Estimates, from a fitted model

Table. ML-estimated bulk modulus K [GPa].
Ca<sub>3</sub>Sb<sub>1.99</sub>Se<sub>0.01</sub> 39.9
CsEuCd<sub>4</sub>As<sub>4</sub> 38.8
Co<sub>3</sub>W<sub>3</sub>N 360
Mn3Sb2O 48.8
KZr<sub>2</sub>HMo<sub>4</sub>O<sub>17</sub> 39.0
K4V4Co3H18O24 36.3
FePPb<sub>2</sub>O<sub>6</sub> 78
CuZn<sub>2</sub> 98
MnSiP<sub>2</sub> [I-42d] 84
Fe<sub>2.925</sub>Ca<sub>0.0648</sub>Mg<sub>0.0162</sub>Sr<sub>0.069</sub>Al<sub>1.9</sub>Si<sub>3</sub>O<sub>12</sub> 178
Si(Mo<sub>3</sub>Se<sub>4</sub>)<sub>2</sub> [R-3] 55
Hf<sub>3</sub>TaMn<sub>8</sub> 158
Ta<sub>2</sub>Ga<sub>3</sub>Sn<sub>4</sub> 95
Ho(LiS)3 48.5
In<sub>0.94</sub>Zr<sub>0.1</sub>F<sub>3.06</sub> [Pm-3m] 40.3
Mg<sub>0.48</sub>Fe<sub>0.52</sub>O 153
Nb<sub>0.7</sub>Mo<sub>0.3</sub>B<sub>2</sub> 287
Mg<sub>0.92</sub>Sn<sub>10.9</sub>Bi<sub>1.1</sub>Co<sub>4</sub> 87
Zr2InS 113
SmGaO<sub>3</sub> 185
CeIn<sub>5</sub>Si [P4/mmm] 61
CsGaO2 69
ZnIn<sub>2</sub>O<sub>4</sub> 168
BaGa<sub>3</sub> 43.8
InAlTe<sub>3</sub> 25.4
BaAsH<sub>4</sub>O<sub>5</sub>F 38.0
Zn<sub>3</sub>FeAg<sub>4</sub>F<sub>13</sub> 78
SrTeSe<sub>3</sub> 31.3
OsB<sub>6</sub> 283
Mo<sub>5</sub>Ni<sub>4</sub>Ga 238
BrCl<sub>5</sub> 6.7
NaF<sub>2</sub> [Pnma] 29.1